At the ML-r2SCAN+rVV10 with HSE06 band edges level, a Rh(001)/corundum-type In2O3(0001) stack shows an n-type Schottky barrier height of -0.16 eV.

At the ML-r²SCAN level, a Sn3Pt/ZrO2 gate stack (remark: a learned potential made the glass) shows a rigid work of separation of 0.45 J/m2.

At the ML-r2SCAN with HSE06 band edges level, a nitrogen atom occupying a selenium lattice site (N_Se) in ZnMgSeS (P3m1) (at the allowed chemical potentials that minimize its formation energy) (remark: further charges may be stable) shows an E_form (EF at midgap) of 1.66 eV.

At the ML model of a dielectric-dependent hybrid + SOC level, LaYO3/SrSnO3 on KTaO3(001) (remark: this method failed a lab check) shows a barrier height for electrons going from LaYO3 to SrSnO3 of -3.18 eV.

According to ML-r²SCAN, the dilute limit of Co doping in Ru (ruthenium metal) (P63/mmc) has a solution energy relative to the elemental solute of 0.57 eV.

According to ML-r²SCAN, the HfSi2–N-terminated diamond(100) interface has a γ_int of 1.72 J/m2.

According to ML-r²SCAN, Ga2SrTe4 (I-4) has a predicted bandgap energy of 1.44 eV.

According to ML-r2SCAN+rVV10, amorphous Mg16Ga8Se61Te15 (remark: a learned potential made the glass) has a mass density (ρ) of 4.56 g cm⁻³.

At the ML-r²SCAN level, the cubic Laves phase Rh2Gd(100) surface shows an E_vac − EF of 3.57 eV.

According to ML-r2SCAN+rVV10, ThNi2Y4Te8 (I-4) has a formation enthalpy of -1.30 eV per atom.

At the ML-r²SCAN level, Ag2BaGe3 (Cmcm) shows a plasma frequency ωp of 3.22 eV.

At the ML-r²SCAN level, ZnAlNi2N (P-3m1) shows a formation enthalpy of -0.37 eV per atom.

At the ML-RPBE level, the SnPdSrGe2(112) surface (I4mm) shows a RPBE-calculated carbon adsorption energy ΔE_C* of 3.85 eV.

According to ML-r²SCAN, Mo4In2NaKO16 (P21) has a static dielectric constant κ of 9.5.

According to ML-r2SCAN+U, FeAl(AsO4)2 (C2/m) has a compression modulus of 107 GPa.

At the ML-r²SCAN level, Mn3Al3Ge2 (I4mm) shows a formation enthalpy of -0.13 eV per atom.

According to ML-r²SCAN, Ce15SiO32 (I-42m) (remark: without LO-TO splitting) has an ω_max(Γ) of 730 cm⁻¹.

According to ML-r2SCAN with HSE06 band edges, the Ti3Rh5–AlP(001) interface (remark: this method failed a lab check) has an n-type Schottky barrier height of 0.72 eV.

According to ML-r²SCAN, AlAuCu2Pt2Ti2 (P-4m2) has a plasma frequency ωp of 3.43 eV.

According to ML-r²SCAN, Ni3YO5 (Pmn21) has a formation enthalpy of -1.85 eV per atom.

According to ML-r²SCAN, Ta30Sb25Te28Se17 glass (at.%) (remark: a learned potential made the glass) has a static relative permittivity of 23.7.

At the ML model of a dielectric-dependent hybrid + SOC level, the PbSnO3/CaZr0.75Ti0.25O3 interface on La0.5Bi0.5ScO3(001) (remark: this method failed a lab check) shows a barrier height for holes going from PbSnO3 to CaZr0.75Ti0.25O3 of 0.83 eV.

According to ML-r2SCAN+rVV10, B2O3–TiO2 glass (43.9 mol% B2O3, 56.1 mol% TiO2) (remark: a learned potential made the glass) has a Young's modulus (Y) of 62 GPa.

At the ML-r2SCAN+U level, the (10-11) facet of BaPtO3 (barium platinate) (R-3m) shows an E_vac − E_VBM of 3.50 eV.